Approximate values from a learned model for possibly hypothetical materials:

ML-hybrid DFT (HSE06) run on CdSiAsP (I2_12_12_1), thulium substituting for silicon (remark: further charges may be stable; 4f levels left out) finished: acceptor ionization energy (0/-) = 0.19 eV
ML-DFT (r2SCAN) run on Mg2Ta5NbMo6Pd (Imm2) finished: K0 = 194 GPa
ML-r2SCAN with hybrid band edges run on amorphous Al0.8Pr0.2O1.5 on 4H-SiC (remark: a learned potential made the glass; this method failed a lab check; 4f levels left out) finished: electron barrier height = 0.97 eV
ML-DFT (r2SCAN) run on amorphous LaCuMoB alloy (atomic ratio La:Cu:Mo:B = 27:20:15:38) (remark: a learned potential made the glass) finished: E_form = -0.13 eV per atom
ML-DFT (r2SCAN) run on AcIr2Ag4 (P42/mnm) finished: predicted bandgap = 0.00 eV
ML-r2SCAN+rVV10 run on film of Sr2Nb5O9(001) [P4/mmm] on PtSn(10-10) [P63/mmc] (remark: this method failed a lab check) finished: work of interfacial separation = 1.16 J m-2
ML-DFT (r2SCAN) run on Li2BaSnO4 (I-42m) finished: K0 = 73 GPa
ML-r2SCAN+rVV10 with HSE06 band edges run on monolayer GaTe on Os(10-10) (remark: this method failed a lab check) finished: electron Schottky barrier = 0.85 eV
ML-DFT (r2SCAN) run on La2Zr2O7 (lanthanum zirconate) (Cmc21) finished: high-frequency dielectric constant ε∞ = 4.43
ML-r2SCAN+rVV10 run on In5Bi3O (112) surface (I4/mcm) finished: work function = 4.10 eV
ML-r2SCAN with hybrid band edges run on GaSb/a-Nd2Zn2O5 interface (remark: a learned potential made the glass; this method failed a lab check; 4f levels left out) finished: electron barrier height = 1.19 eV
ML-r2SCAN+rVV10 run on Ge5H6AgN3O2 (Fmm2) finished: K0 = 27.1 GPa